formula	functional	remark	interfacial cleavage energy [J/m2]
CuAu(101)–HfO2(−111) (baddeleyite type) interface	ML-r2SCAN+rVV10	this method failed a lab check	0.9
Au(111)–CrB-structured VB(101) interface	ML-r2SCAN+rVV10	this method failed a lab check	2.8
Ru(0001)–C-terminated antiperovskite-structured Ti3AlC(111) interface	ML-r2SCAN+rVV10	this method failed a lab check	5.4
Nb(110)–FeSi-structured RhSi(001) interface	ML-r2SCAN+rVV10	this method failed a lab check	4.1
Cu3Au(111)–B-type pentoxide-structured Nb2O5(100) interface	ML-r2SCAN+rVV10	this method failed a lab check	0.8
CuAu(101)–matlockite-structured LaOBr(001) interface	ML-r2SCAN+rVV10	this method failed a lab check	0.4
RuAl(110) on Mo2N(001) (anti-anatase structure)	ML-r2SCAN+rVV10	this method failed a lab check	3.8
Ga(010) on Pt-ended PtCoO2(0001) (delafossite structure)	ML-r2SCAN+rVV10	this method failed a lab check	4.8
Au(111) on Al-ended Nb2AlC(0001) (211 MAX structure)	ML-r2SCAN+rVV10	this method failed a lab check	3.3
Pd(111) on GeO2(101) (rutile structure)	ML-r2SCAN+rVV10	this method failed a lab check	1.5
Fe(110)–W-terminated CuAl2-structured W2B(001) interface	ML-r2SCAN+rVV10	this method failed a lab check	5.5
Au(111)–ruthenium diboride-structured OsB2(110) interface	ML-r2SCAN+rVV10	this method failed a lab check	2.6
Fe(110)–TiSi-terminated Mn5Si3-structured Ti5Si3(0001) interface	ML-r2SCAN+rVV10	this method failed a lab check	4.0
Be(0001)–rock salt-structured VN(110) interface	ML-r2SCAN+rVV10	this method failed a lab check	3.1
Ni(001)–rhombohedral oxyfluoride-structured YOF(0001) interface	ML-r2SCAN+rVV10	this method failed a lab check	0.6
Pd(001)–rhombohedral oxyfluoride-structured YOF(0001) interface	ML-r2SCAN+rVV10	this method failed a lab check	0.6
Au(001) on Hf-ended HfB2(0001) (aluminium diboride structure)	ML-r2SCAN+rVV10	this method failed a lab check	4.5
Ag(001) on LiTaO3(11−20) (lithium niobate structure)	ML-r2SCAN+rVV10	this method failed a lab check	0.7
Cu3Au(111)–ζ-Fe2N-structured Mo2C(101) interface	ML-r2SCAN+rVV10	this method failed a lab check	3.1
Bi(0001)–N-terminated δ-MoN-structured MoN(11−20) interface	ML-r2SCAN+rVV10	this method failed a lab check	0.4
NiAl(110) on W2C(111) (ζ-Fe2N structure)	ML-r2SCAN+rVV10	this method failed a lab check	3.1
Sc(0001) on TaN(10−11) (ε-TaN structure)	ML-r2SCAN+rVV10	this method failed a lab check	4.1
Rh(001)–matlockite-structured LaOBr(001) interface	ML-r2SCAN+rVV10	this method failed a lab check	0.7
Os(0001)–BaO-terminated cubic perovskite-structured BaSnO3(001) interface	ML-r2SCAN+rVV10	this method failed a lab check	0.7